compound; space group; case; theory; result
La2Ni3PtAs4; P-4m2; -; ML-r²SCAN; Im ε_inter at ħω = 1.25 eV 21
Ti5Si4(001) grown on Cu(111), fit 3; -; -; ML-r2SCAN+rVV10; work function difference (film minus the substrate) -1.0 eV
Sc2CuGa8; #123; -; ML-r²SCAN; R(633 nm) 66 %
Ba2NiTiGa6; #166; -; ML-r²SCAN; Im ε_inter at ħω = 2 eV 24
TlCuF5; #15; for T = 300 K; ML-r²SCAN; median vg (heat carriers) 1.9 km s⁻¹
K3NaGa4O8; #14; -; ML-r²SCAN; predicted minimum vertical gap between the valence and conduction bands 3.6 eV
HfV5Mg2; #139; -; ML-r²SCAN; Im ε_inter at ħω = 2 eV 25
TiVWCr; F-43m; -; ML-r²SCAN; position of the reflectivity dip 536 nm
La3Ru3Mn2; #147; -; ML-r²SCAN; magnetization 0.01 T
ZnMo2O7; #2; -; ML-r²SCAN; electron polaron binding energy 311 meV
Zn5AgGe2; #65; -; ML-r²SCAN; total solar absorptance of an opaque surface 22 %
Ba2ZnSO6(10-11) surface; #166; -; ML-r²SCAN; predicted energy gap at the surface 3.0 eV
Zn2V2O7(001) surface; #15; -; ML-r²SCAN; predicted energy gap at the surface 2.7 eV
Y2Sc2Zr2BeB11; P-6m2; -; ML-r²SCAN; worst-axis resistivity scaling figure of merit ρ0 × λ 26 ×10⁻¹⁶ Ω m²
Ba3BP3O12(110) surface; #73; -; ML-r²SCAN; direction-averaged surface stress (tensile positive) 0.3 N/m
Ti5Co4Zr; P-6m2; -; ML-r²SCAN; R(633 nm) 53 %
Rb2NaPuCl6; #225; -; ML-r2SCAN+U; predicted minimum vertical gap between the valence and conduction bands 2.0 eV
Rb4ZrTi3Ga4Br24; #163; -; ML-r2SCAN+rVV10; predicted dE_g/d ln V 0.6 eV
NiAl2O4; P4122; -; ML-r²SCAN; frequency of the strongest IR mode 494 cm^-1
SrMg4ZnIn2; #166; -; ML-r²SCAN; maximum Drude plasma frequency 4.7 eV
RbInAl2Cl8; #148; -; ML-r²SCAN; electronic band gap at the r2SCAN level without SOC 4.7 eV
Sc3Cu; #25; -; ML-r²SCAN; width of the photon-energy range with hyperbolic dispersion 0.00 eV
Ra6NiRu2O12; C2/m; -; ML-r2SCAN+U; logarithmic volume derivative of the magnetic moment 0.2
K2Ta2Tl6Cd3Sn3Br30; R3; -; ML-r2SCAN+rVV10 shifted to the HSE06 gap; Δn at 589 nm 0.05